Machine-learning estimates, not calculations

w-AlN, one H atom in an interstitial position with Co at an interstitial site as its nearest neighbour / ML-HSE06 (remark: shallow levels aren't counted) / +3/+2 level, VBM-referenced: 0.76 eV
alpha-quartz SiO2, vacancy of Si next to interstitial F / estimated HSE06 / energy lowering upon pairing, v_Si(-4) + F_i(-1) → v_Si–F_i(-5): -1.56 eV
o-HfO2 (space group Pca21), nearest-neighbour pair of substitutional Ca on the Hf site and an interstitial C atom / ML-estimated HSE06 / reaction energy gain for Ca_Hf(-2) + C_i(+4) → Ca_Hf–C_i(+2): 2.24 eV
wurtzite ZnO, C_i-Mn_i pair / ML-HSE06 / association energy for C_i(0) + Mn_i(+1) → C_i–Mn_i(+1): 1.2 eV
α-Al2O3, nearest-neighbor pair of a niobium atom occupying an aluminum site and gallium replacing an aluminum atom / ML-estimated HSE06 (remark: shallow levels aren't counted) / ε(0/-1) − E_V: 6.87 eV
Si, Ag on the Si site paired with a Si vacancy, q = +1, diamond-cubic / ML-predicted r2SCAN / activation energy for migration: 1.46 eV
h-BN (space group P63/mmc), Be_B substitutional defect with the Ti-on-B substitution as its nearest neighbour / estimated HSE06 / Fermi-level-dependent binding energy at mid-gap: 1.31 eV
MoS2, Pt on interstitial sites [+2], bulk 2H / ML-r2SCAN / migration barrier: 1.16 eV
c-In2O3, first-neighbour pair formed by a single Li atom replacing In and Hf substituting for In / ML-predicted HSE06 (remark: shallow levels aren't counted) / ε(0/-1) above the valence band maximum: 0.87 eV
monoclinic ZrO2 (space group P21/c), Ta on Zr's site next to interstitial Cl / ML-predicted HSE06 (remark: shallow levels aren't counted) / charge transition level (+3/+2) below the conduction band minimum: 4.9 eV
SiC, In_Si–V_Si complex carrying total charge -1, 3C / surrogate r2SCAN / migration barrier: 4.79 eV
rutile SnO2, one C atom in place of a host O atom directly beside an extra Cr atom between lattice sites / ML-HSE06 (remark: shallow levels aren't counted) / thermodynamic charge transition level (+5/+4) from the valence band: 0.86 eV
Hf0.5Zr0.5O2 in hafnia's polar orthorhombic form, with Hf and Zr in alternate (001) planes, extra, interstitial O atom beside a Ge_Hf substitution / ML-HSE06 / binding energy in the neutral charge state: 0.53 eV
β-Si3N4 (space group P63/m), 1NN complex of Hf substituting for Si with a single Si vacancy / surrogate HSE06 (remark: shallow levels aren't counted) / E(0/-1) − E_VBM: 1.06 eV
Y2O3 (space group Ia-3), interstitial N atom [-1], bixbyite / ML-predicted r2SCAN / migration barrier: 1.45 eV
β-Ga2O3 (space group C2/m), molybdenum substituting for gallium beside a beryllium atom occupying a gallium site / ML-HSE06 / binding energy (positive if they attract) (Be_Ga(-1) + Mo_Ga(+1) → Be_Ga–Mo_Ga(0)): 0.55 eV